Estimates only: a machine-learned model predicted what each named method would give, and no value below is a calculation or measurement. Some random noise has been added.

For reference, the ML-r2SCAN+rVV10 relaxed separation work for the Pt(111)/ZrO₂(001) (tetragonal zirconia structure) junction incorporating nitrogen at a dose of 9.0e14 cm^-2 (remark: this method failed a lab check: a work of adhesion's change between two substrates) is about 0.3 J/m².
The predicted relaxed work of separation for an overlayer of Ru(0001) on LaAlO₃(101̄4) (rhombohedral perovskite structure) with aluminum at 8.2 atoms per nm² at the buried interface (remark: not checked against measurements), using ML-r2SCAN meta-GGA, is 1.5 J/m².
For the pairing energy for neutral pair from neutral constituents (energy released on pairing) for W on Ge's site next to interstitial N in diamond-cubic Ge (Fd-3m), the ML-HSE06 hybrid DFT value is about 2.66 eV.
The ML-r2SCAN meta-GGA value of the relaxed work of separation (impurity left on the energetically preferred surface) for an interface holding hydrogen at 1/4 monolayer coverage between Zr(0001) and Ti-terminated TiB₂(0001) (aluminium diboride structure) (remark: not checked against measurements) is 3.5 J/m².
In this work, the relaxed separation energy per unit area for the Au(001)/MoB₂(101̄4) (rhombohedral MoB₂ structure) interface after the addition of an amount of chlorine equivalent to 1/3 ML (remark: this method has passed no lab check, and failed one on pairs that react) at the ML-r2SCAN+rVV10 level is 0.84 J/m².
ML-HSE06 hybrid DFT | the Zr_Mo substitutional defect and yttrium on the Mo sublattice on neighbouring sites in monolayer MoS₂ (remark: all defects neutral) | defect-pair binding energy | 0.9 eV
Note on a nearest-neighbor Cr(i)–Zr(Ge) pair in zinc-blende SiGe (chemically ordered alloy): E_b for neutral defects (positive means attraction) with ML-HSE06 hybrid DFT is about 1.14 eV.
Going by ML-r2SCAN+rVV10, the film-substrate work of separation (including relaxation, with the impurity remaining on the surface where it is more stable) for the La(111)/TaC(110) (rock salt structure) interface with 5.9 atoms/nm² of sulfur (remark: this method has passed no lab check, and failed one on pairs that react) should be about 3.9 J/m².
Modelling the Ag(001)/Si-terminated V₃Si(111) (A15 structure) interface with 12.4 carbon atoms per square nanometre (remark: not checked against measurements) with ML-r2SCAN meta-GGA, one finds that the separation energy per unit area (after relaxation, impurity kept on the side that minimizes the energy) is 1.2 J/m².
Density functional theory with ML-HSE06 hybrid DFT puts the pairing energy (neutral defects, isolated defects minus complex) for the Pd_Si–Scᵢ center in silicon (Si) at 2.0 eV.
Going by ML-HSE06 hybrid DFT, the binding energy for oxygen on the Se sublattice and the Bi_Se substitutional defect in adjacent positions in the monolayer WSe₂ lattice (remark: all defects neutral) should be -0.1 eV.
For Bi on B's site next to interstitial Zr in cubic BAs (F-43m), the binding energy for neutral defects (isolated defects minus complex) expected from ML-HSE06 hybrid DFT is 0.1 eV.
According to ML-HSE06 hybrid DFT, the binding energy (energy cost of separating the pair) for neutral pair from neutral constituents for Au on Al's site next to C on O's site in rhombohedral LaAlO3 (R-3c) equals about 1.9 eV.
Method: ML-HSE06 hybrid DFT; property: binding energy E_b for neutral pair from neutral constituents (energy released on pairing); structure: the vacancy-rhenium pair (V_{S}–Re_{W}) in 2H-WS2; value: 0.8 eV.
Based on ML-r2SCAN meta-GGA, the work of separation (relaxed, with the impurity staying on whichever surface gives the lower energy) for In(101) in contact with LiNbO₃(112̄0) (lithium niobate structure) across an interface containing an amount of chlorine equivalent to 1/3 ML (remark: not checked against measurements) is estimated at 0.6 J/m².
System: a defect pair of the zirconium interstitial and the niobium interstitial in diamond-cubic Ge; functional: ML-HSE06 hybrid DFT; binding energy (neutral pair from neutral constituents, energy cost of separating the pair): 1.2 eV.
